Machine-learning estimates, not calculations

Q: What does estimated r2SCAN give for Re_Pt + V_Pt complex in Pt (space group Fm-3m) (fcc)?
A: The diffusion barrier is 1.72 eV.

Q: What does estimated r2SCAN give for Ca on the Nb site paired with a Nb vacancy in Nb (bcc)?
A: The migration enthalpy is 1.2 eV.

Task: estimate the ML-r2SCAN result for Mn_int, q = +4 in α-Al2O3.
Answer: migration barrier 3.65 eV

Task: estimate the ML-estimated r2SCAN result for vacancy-mediated gold diffusion in Ir (space group Fm-3m) (fcc, on Ir's site, paired with a vacancy of Ir).
Answer: migration enthalpy 2.47 eV

Task: estimate the ML-r2SCAN result for I_O bound to a nearest-neighbour O vacancy [+1] in HfO2 (polar orthorhombic).
Answer: kinetic barrier to long-range diffusion 3.02 eV

Task: estimate the ML-predicted HSE06 result for mobile interstitial Sn [+1] in Ge (space group Fd-3m) (diamond-cubic).
Answer: migration enthalpy 1.06 eV

Task: estimate the ML-estimated r2SCAN result for I in interstitial configuration, q = -1 in BAs (zinc-blende).
Answer: energy barrier for diffusion (excluding formation) 1.64 eV

Q: What does estimated HSE06 give for interstitial Ru with charge +2 in silicon?
A: The migration barrier is 1.38 eV.

Q: What does ML-r2SCAN give for the 0 state of Ni_i in Ga2O3 (β-phase)?
A: The energy barrier for diffusion (excluding formation) is 0.36 eV.

Task: estimate the surrogate HSE06 result for N interstitial [+3] in GeO2 (rutile).
Answer: activation energy for migration 1.14 eV

Q: What does ML-predicted HSE06 give for the Zr_Si-V_Si pair carrying total charge +4 in SiC (3C)?
A: The rate-limiting migration barrier is 5.46 eV.

Task: estimate the ML-predicted r2SCAN result for Ta(In) diffusing via V(In) carrying total charge -3 in In2O3 (space group Ia-3) (bixbyite).
Answer: activation energy for migration 2.74 eV

Task: estimate the ML-estimated r2SCAN result for vacancy-mediated P diffusion in Cu (space group Fm-3m) (fcc, on Cu's site, paired with a vacancy of Cu).
Answer: kinetic barrier to long-range diffusion 0.76 eV

Q: What does surrogate r2SCAN give for Fe(Zn) diffusing via V(Zn) in charge state -1 in ZnTe (space group F-43m) (zinc-blende)?
A: The energy barrier for diffusion (excluding formation) is 1.23 eV.

Q: What does ML-r2SCAN give for Bi on the Ni site paired with a Ni vacancy in Ni (fcc)?
A: The migration barrier is 1.43 eV.

Q: What does ML-HSE06 give for interstitially diffusing Lu in the +3 charge state in TiO2 (rutile)?
A: The kinetic barrier to long-range diffusion is 1.67 eV.